amorphous Mo25Zr75 by ML-DFT-r2SCAN (remark: a learned potential made the glass) -> E_form 0.15 eV/atom